Estimates from a network trained on simulations (not simulated directly).

Fe2Rh3Ir4 (space group No. 12) was studied in ML-r2SCAN meta-GGA, where its ρλ along the most favorable axis equals 10.3 ×10⁻¹⁶ Ω m².
Within ML-r2SCAN meta-GGA, Zr10Ni3As8P3 (space group No. 35) is found to have a reflectance at a wavelength of 450 nm of 44.7 %.
Ca4In3Cr4 (space group No. 12) was studied in ML-r2SCAN meta-GGA, where its visible transmittance T_vis at a film thickness of 10 nm equals 30.9 %.
Within ML-r²SCAN+U shifted to the HSE06 gap, Sr3In2O6 (space group No. 167) is found to have a refractive index at 589 nm (E ⊥ c) of 1.95.
Within ML-r2SCAN meta-GGA, Ca2PbS3 (space group No. 43) is found to have a 33 component of the elastic stiffness tensor in Voigt notation of 101 GPa.
Au3NbSe2Te2 (space group Cmm2) was studied in ML-r2SCAN meta-GGA, where its 66 component of the elastic stiffness tensor in Voigt notation equals 20.2 GPa.
Within ML-r2SCAN meta-GGA, Ag2TiIr2 (space group No. 143) is found to have a L* of 80.3.
Within ML-r2SCAN meta-GGA, Ag4In2Ga (space group No. 156) is found to have an optical absorption per unit volume of a small spherical particle in water between 400 and 700 nm of 10.1 μm²/μm³.